A fitted model's guesses for possibly hypothetical materials (not simulated directly)

* rhombohedral calcium uranate: ML-r2SCAN meta-GGA hole eff. mass 1.92 m_0